Machine-learning estimates, not calculations

ML-estimated r2SCAN+rVV10 gives perovskite GdScO3 (001) covered by fcc Rh (110) (remark: this method failed a lab check: work of separation) a work of separation of 2.22 J/m².

ML-estimated r2SCAN+rVV10 gives orthorhombic Ca2Si (001) covered by A15 Nb3Te (100) (remark: this method failed a lab check: work of separation) a work of separation of 1.78 J/m².